Note: every value here is a machine-learned estimate of the named method's result; none was calculated or measured. Some random noise has been added.

For the AgMg(110)/N-terminated Ta2N(11-21) interface after the addition of Si at an areal density of 3.9 nm^-2 (remark: not checked against measurements), the relaxed separation work expected from estimated DFT (r2SCAN) is 1.48 J m⁻².
Note that the estimated hybrid DFT (HSE06) E$_{bind}$ for neutral defects (energy cost of separating the pair) for a nearest-neighbor Y$_{Si}$–Ag$_{Si}$ pair in elemental silicon is 1.6 eV.
Turning to a substitutional Cu dopant complexed with a substitutional Fe dopant in diamond cubic Si, the estimated hybrid DFT (HSE06) E_bind for neutral pair from neutral constituents (energy released on pairing) amounts to about 0.61 eV.
What does estimated hybrid DFT (HSE06) give for the binding energy of the complex for neutral pair from neutral constituents (positive means attraction) of P on F's site next to interstitial O in CaF2 (Fm-3m)? about 5.48 eV.
Here the segregation energy (minimum dopant energy over interface sites minus its energy within the semiconductor) for an extra Nb atom between lattice sites at the interface of Si(111) with an overlayer of CrGe (remark: an idealized interface) is given by estimated DFT (r2SCAN) as -1.8 eV.
The estimated hybrid DFT (HSE06) value of the E_bind for neutral pair from neutral constituents (isolated defects minus complex) for a pair made of silicon substituting for oxygen and chromium substituting for strontium (SiO–CrSr) in tetragonal SrTiO₃ is 4.3 eV.
If estimated DFT (r2SCAN) is used for the Au(001)/NiSi(011) boundary decorated with 8.1 Cl atoms per square nanometre (remark: not checked against measurements), the resulting relaxed work of separation (cost per unit area of detaching the film, with the impurity on the more favourable face) is 0.0 J m⁻².
The entry for the interface between Sr(111) and W2B(101) containing an amount of B equivalent to 0.62 ML (remark: this method has passed no lab check, and failed one on pairs that react) records the estimated r2SCAN+rVV10 relaxed film-substrate work of separation as about 2.2 J m⁻².
If estimated r2SCAN+rVV10 is used for Cu(001)/NiSi(011) with an amount of F equivalent to 2/3 ML between film and substrate (remark: this method has passed no lab check, and failed one on pairs that react), the resulting separation energy per unit area (after relaxation, impurity kept on the side that minimizes the energy) is 0.4 J m⁻².
The table lists the estimated hybrid DFT (HSE06) E_bind (neutral defects, positive means attraction) for H on Se's site next to Sr on Zn's site in zinc-blende ZnSe (F-43m) as 1.18 eV.
For the work of separation after relaxation of Ta-terminated tungsten carbide-type TaN(0001) covered first with 1.9 B atoms per square nanometre and then with Rh(111) (remark: not checked against measurements), estimated DFT (r2SCAN) yields 6.0 J m⁻².
